# Estimates from a network trained on simulations for known or invented materials (not simulated directly)

When silver selenate (Ag2SeO4) [Cc] is calculated with ML-r²SCAN (remark: without LO-TO splitting), the highest optical phonon frequency at Γ is 842 1/cm.
When vacancy-mediated Nb self-diffusion in rubidium niobate (RbNbO3) [P4mm] (ion charge: 2, path: the easiest) is calculated with ML-HSE06 on a learned potential's paths, the migration energy ΔE_m is 2.52 eV.
We ran ML-r²SCAN on Ca2O16Ti7 (21-34) [R-3] (from the bulk band edges) and found that its ionization potential (IP) is 7.05 eV.
We ran ML-r2SCAN with HSE06 band edges on a W2B/ZnTe(001) Schottky junction (remark: this method failed a lab check) and found that its n-type Schottky barrier height is 1.39 eV.